Values estimated by a neural network (not calculations):

We ran ML-r²SCAN+rVV10 on P21/c Ba2TiO4(001) on Pnma CuSbS2(001) (remark: this method failed a lab check) and found that its separation work is 0.66 J/m².
We ran ML-r²SCAN+rVV10 on cubic CaO(100)/monoclinic Ni₃Sn₄(100), fit 4 (remark: this method failed a lab check) and found that its separation work is 1.29 J/m².
We ran ML-r²SCAN+rVV10 on hexagonal Cr₂AlC(0001)/trigonal Li₂CeP₂(0001) (remark: this method failed a lab check) and found that its separation work is 2.32 J/m².
When orthorhombic CaSO₄(010)/rutile CoF₂(100) is calculated with ML-r²SCAN+rVV10 (remark: this method failed a lab check), the separation work is 0.57 J/m².
When bcc Li(111)/marcasite-type CuSe₂(101), fit 3 is calculated with ML-r²SCAN+rVV10 (remark: this method failed a lab check), the separation work is 3.10 J/m².
We ran ML-r²SCAN+rVV10 on tetragonal BaCu₂O₂(101)/hexagonal CdS(0001)A (remark: this method failed a lab check) and found that its separation work is 1.22 J/m².
We ran ML-r²SCAN+rVV10 on orthorhombic PtF₄(010)/monoclinic Mg₃P₂O₈(011) (remark: this method failed a lab check) and found that its separation work is 0.93 J/m².
We ran ML-r²SCAN+rVV10 on rhombohedral RbSmSe₂(101̄1)/rock-salt MgO(100) (remark: this method failed a lab check) and found that its separation work is 0.26 J/m².
We ran ML-r²SCAN+rVV10 on P63/mmc Mg(0001) on Pmn21 AgCd2GaS4(110) (remark: this method failed a lab check) and found that its separation work is 0.81 J/m².
We ran ML-r²SCAN+rVV10 on cubic Ca(100)/cubic ScAs(100), fit 2 (remark: this method failed a lab check) and found that its separation work is 1.18 J/m².
When tetragonal BaSrTi₂O₆(100) [perovskite (110)]/tetragonal CuGaS₂(110) is calculated with ML-r²SCAN+rVV10 (remark: this method failed a lab check), the separation work is 1.09 J/m².
We ran ML-r²SCAN+rVV10 on zinc-blende ZnTe(100)/cubic KZnF₃(110) (remark: this method failed a lab check) and found that its separation work is 0.48 J/m².